Estimated by a model fitted to DFT

compound  space group  case  functional  result
SiC  F-43m  vacancy-mediated Sn_C (V_C partner) in the -2 charge state, 3C  surrogate r2SCAN  hopping barrier for long-range diffusion 5.25 eV
monoclinic HfO2  P21/c  Be at an interstitial site in the first coordination shell of C occupying one O site  ML-estimated HSE06  binding energy (positive if they attract) (between neutral defects) 5.33 eV